Output of a DFT surrogate for materials that may not exist (not calculations):

Crystal; Space group; Case; Functional; Result
CsTeSe3; P2_1/c; at a temperature of 300 K; ML-r2SCAN; kL (no isotope scattering) 0.44 W m-1 K-1
Dy2O3; P-43n; -; ML-r2SCAN; average lattice thermal conductivity κL at 300 K without isotope scattering (Boltzmann transport equation, r2SCAN) 6.6 W m-1 K-1
Ba3SbP; P2_1/c; at a temperature of 300 K; ML-r²SCAN+rVV10; kL (no isotope scattering) 0.69 W m-1 K-1
BeSnP2; P-4m2; at 300 K; ML-r²SCAN+rVV10; kL (no isotope scattering) 56 W m-1 K-1
CdC2O4; P2_1/c; at a temperature of 300 K; ML-r2SCAN; kL (no isotope scattering) 3.4 W m-1 K-1
Tl2PdAs4Se6S2; Cm; -; ML-r²SCAN+rVV10; average lattice thermal conductivity κL at 300 K without isotope scattering (Boltzmann transport equation, r2SCAN) 0.37 W m-1 K-1
Sr3MgSc2Ta2O12; P2_1/c; at a temperature of 300 K; ML-r2SCAN; kL (no isotope scattering) 3.8 W m-1 K-1
GaAlSb2; R3m; at a temperature of 300 K; ML-r²SCAN+rVV10; kL (no isotope scattering) 41 W m-1 K-1
KGeON; Imm2; -; ML-r2SCAN; average lattice thermal conductivity κL at 300 K without isotope scattering (Boltzmann transport equation, r2SCAN) 6.1 W m-1 K-1
MnV(SbO4)2F2; P-1; at 300 K; ML-r²SCAN+U; kL (no isotope scattering) 8.6 W m-1 K-1
Na2Mg2In2GeSe8; R3; at a temperature of 300 K; ML-r²SCAN+rVV10; kL (no isotope scattering) 1.00 W m-1 K-1
KNbW6S14; P-6; at a temperature of 300 K; ML-r²SCAN+rVV10; kL (no isotope scattering) 9.8 W m-1 K-1